Surrogate-model predictions

With ML-estimated r2SCAN+rVV10, we obtain for the Os(0001) [P63/mmc]/Au(110) [Fm-3m] interface a W_sep of 3.25 J m⁻².
With ML-estimated r2SCAN+rVV10, we obtain for P-6m2 MoP(10-11) on C2/m HgCdO2(100) (remark: this method failed a lab check: work of separation) a W_sep of 2.09 J m⁻².
Calculations on the Ti6Ge5(010) [Ibam]/Dy(10-10) [P63/mmc] interface with ML-estimated r2SCAN+rVV10 yield a W_sep of 2.64 J m⁻².
Calculations on the Nb3Sn(110) [Pm-3n]/ScNiSb(110) [F-43m] interface with ML-estimated r2SCAN+rVV10 (remark: this method failed a lab check: work of separation) yield a W_sep of 3.05 J m⁻².